# Predictions of a model fitted to DFT for known or invented materials

CsFO5Ta2 (P-1) / ML-r²SCAN / electron mass parallel to the c-axis 1.23 m_e
CdCl6Pu (C2/m) / ML-r2SCAN+rVV10 / electron mass parallel to the c-axis 9.3 m_e
ammonium tetrafluorogallate (NH4GaF4) (I4/mcm) / ML-r²SCAN / electron mass parallel to the c-axis 0.54 m_e
RbCuZnSnSe4 (I-4) / ML-r2SCAN+rVV10 / electron mass parallel to the c-axis 0.232 m_e
Mn3O28P6Sb2SiSr2 (C2/c) / ML-r²SCAN / electron mass parallel to the c-axis 1.47 m_e
NaO8Tl3W2 (P-3m1) / ML-r²SCAN / electron mass parallel to the c-axis 1.13 m_e
BeGe3Li2O8 (R-3m) / ML-r2SCAN+U / electron mass parallel to the c-axis 0.43 m_e
NaScS2 (R-3m) / ML-r²SCAN / electron mass parallel to the c-axis 1.06 m_e
AlBa2S6Sb (P2) / ML-r²SCAN / electron mass parallel to the c-axis 0.89 m_e
NaO5PrRbSb (P4/nmm) / ML-r²SCAN / electron mass parallel to the c-axis 0.54 m_e
K6IBr3Cl2 (C2/m) / ML-r2SCAN+rVV10 / electron mass parallel to the c-axis 0.40 m_e
CsGaO8U2 (P-3m1) / ML-r²SCAN / electron mass parallel to the c-axis 28.1 m_e